Y3Sn4PdPt (space group P4/mmm) was studied in ML-DFT-r2SCAN, where its bulk modulus K equals 87 GPa.

Within ML-DFT-r2SCAN, Sc3MoSn2C2 (space group P3m1, no. 156) is found to have a bulk modulus K of 120 GPa.

Sc2Cu6P12Os4Pd (space group I4/mmm, no. 139) was studied in ML-DFT-r2SCAN, where its bulk modulus K equals 168 GPa.

BiV2S4 (space group P-3m1, no. 164) was studied in ML-DFT-r2SCAN, where its bulk modulus K equals 38.6 GPa.

La3Nb4Os4Rh8C4 (space group I4/mmm, no. 139) was studied in ML-DFT-r2SCAN, where its bulk modulus K equals 217 GPa.

Within ML-DFT-r2SCAN, RaSr2(O2)3 (space group C2/m, no. 12) is found to have a bulk modulus K of 75 GPa.

Within ML-DFT-r2SCAN, Sr4GeBr4 (space group C2/m, no. 12) is found to have a bulk modulus K of 19.0 GPa.

Ba5Ca5CdP5F2 (space group I4/mcm, no. 140) was studied in ML-DFT-r2SCAN, where its bulk modulus K equals 41.7 GPa.

Ba15Sr10Sn5Pd4Pt6 (space group P-3m1, no. 164) was studied in ML-DFT-r2SCAN, where its bulk modulus K equals 29.0 GPa.

Within ML-DFT-r2SCAN, ZrPtGe (space group F-43m, no. 216) is found to have a bulk modulus K of 158 GPa.

CdIn2GeN4 (space group I-42m) was studied in ML-r²SCAN+rVV10, where its bulk modulus K equals 155 GPa.

Within ML-r²SCAN+U, K4Co3F12 (space group C2/m, no. 12) is found to have a bulk modulus K of 44.4 GPa.

Within ML-r²SCAN+rVV10, Cs2NiTe2 (space group Pbam, no. 55) is found to have a bulk modulus K of 22.8 GPa.

Within ML-DFT-r2SCAN, ScZrIn2 (space group Cmmm, no. 65) is found to have a bulk modulus K of 85 GPa.

CaFeSbO6 (space group P-31c, no. 163) was studied in ML-DFT-r2SCAN, where its bulk modulus K equals 117 GPa.

Within ML-DFT-r2SCAN, Cu13Ta3Re9O36 (space group P1, no. 1) is found to have a bulk modulus K of 124 GPa.

Within ML-DFT-r2SCAN, Y4SnZn3 (space group Pmm2) is found to have a bulk modulus K of 65 GPa.

LiInSeS (space group Pmc2_1, no. 26) was studied in ML-DFT-r2SCAN, where its bulk modulus K equals 36.2 GPa.

Within ML-DFT-r2SCAN, La4MgSi3O13 (space group P6_3, no. 173) is found to have a bulk modulus K of 120 GPa.

MnTi4Si (space group Cmmm, no. 65) was studied in ML-DFT-PBEsol, where its bulk modulus K equals 154 GPa.

Ta2FeB6 (space group P6/mmm, no. 191) was studied in ML-r²SCAN+rVV10, where its bulk modulus K equals 289 GPa.

Within ML-DFT-r2SCAN, Ni2Pt8Cu (space group C2/m, no. 12) is found to have a bulk modulus K of 241 GPa.

In2SbSe (space group P4/mmm, no. 123) was studied in ML-DFT-r2SCAN, where its bulk modulus K equals 58 GPa.

Tl4Al2SiTe2S5 (space group P-1, no. 2) was studied in ML-r²SCAN+rVV10, where its bulk modulus K equals 19.0 GPa.